Calculated results with some random noise added

{"compound": "YOF", "space_group": "R-3m", "system": "S migration by the interstitial mechanism, rhombohedral, charge +2", "method": "approximate r2SCAN meta-GGA", "remark": "In r2SCAN a form with the displaced host atom further from the guest, or the host further rearranged, lies up to 0.6 eV below the lowest compact form; In r2SCAN the search met a form with two or more host atoms on other elements' sites, 2.3 eV under the path's top", "migration barrier in the (0 0 1) plane [eV]": 1.38}
{"compound": "gallium monophosphide", "space_group": "F-43m, cubic", "system": "interstitial Ge diffusion, zinc-blende, q=+2", "method": "approximate r2SCAN meta-GGA", "barrier to long-range migration in three dimensions [eV]": 1.48}
{"compound": "yttrium aluminium garnet", "space_group": "Ia-3d, cubic", "system": "interstitial Co diffusion, garnet, q=0, unpaired electrons: 1", "method": "approximate r2SCAN meta-GGA", "barrier to long-range migration in three dimensions [eV]": 0.37}
{"compound": "yttrium(III) fluoride", "space_group": "Pnma, orthorhombic", "system": "interstitial Br diffusion, orthorhombic, q=+1", "method": "approximate r2SCAN meta-GGA", "ΔE_m ([0 1 0] direction) [eV]": 1}
{"compound": "gallium sesquioxide", "space_group": "C2/m, monoclinic", "system": "migration of the Zr_{Ga}–V_{Ga} pair, β-phase, q=-2", "method": "approximate r2SCAN meta-GGA", "remark": "r2SCAN's barrier changed by -0.36 eV from the smaller supercell to the larger, so it may not be converged in the cell's size", "ΔE_m ([0 1 0] direction) [eV]": 2.26}
{"compound": "TiO2", "space_group": "I41/amd", "system": "Sr migration by the vacancy mechanism, anatase, on Ti's site, paired with a vacancy of Ti, charge -6", "method": "approximate r2SCAN meta-GGA", "remark": "The guest and the vacancy have formal charges of one sign, so they may repel, and be kept together only by the definition", "ΔE_m ([1 0 0] direction) [eV]": 2.04}
{"compound": "tin(IV) oxide", "space_group": "P42/mnm, tetragonal", "system": "interstitial C diffusion, rutile, q=+4", "method": "approximate HSE06 hybrid DFT", "ΔE_m ([0 0 1] direction) [eV]": 1.1}
{"compound": "SnO", "space_group": "P4/nmm", "system": "Co migration by the interstitial mechanism, tetragonal, charge +1, unpaired electrons: 2", "method": "approximate r2SCAN meta-GGA", "migration barrier in the (0 0 1) plane [eV]": 0.37}
{"compound": "boron nitride", "space_group": "P63/mmc, hexagonal", "system": "interstitial Ga diffusion, hexagonal, q=+1", "method": "approximate r2SCAN meta-GGA", "migration barrier in the (0 0 1) plane [eV]": 0.02}
{"compound": "moly disulfide", "space_group": "P63/mmc, hexagonal", "system": "interstitial He diffusion, bulk 2H, q=0", "method": "approximate HSE06 hybrid DFT", "migration barrier in the (0 0 1) plane [eV]": 1.12}
{"compound": "HfZrO4", "space_group": "Pc", "system": "Cu migration by the interstitial mechanism, ordered ferroelectric, charge +2, unpaired electrons: 1", "method": "approximate HSE06 hybrid DFT", "ΔE_m ([1 0 0] direction) [eV]": 1.73}
{"compound": "aluminium nitride", "space_group": "P63mc, hexagonal", "system": "interstitial Zr diffusion, wurtzite, q=+2", "method": "approximate r2SCAN meta-GGA", "migration barrier in the (0 0 1) plane [eV]": 2.21}
{"compound": "zirconium(IV) oxide", "space_group": "P42/nmc, tetragonal", "system": "migration of the F_{O}–V_{O} pair, tetragonal, q=+3", "method": "approximate HSE06 hybrid DFT", "remark": "The guest and the vacancy have formal charges of one sign, so they may repel, and be kept together only by the definition", "migration barrier in the (0 0 1) plane [eV]": 0.8}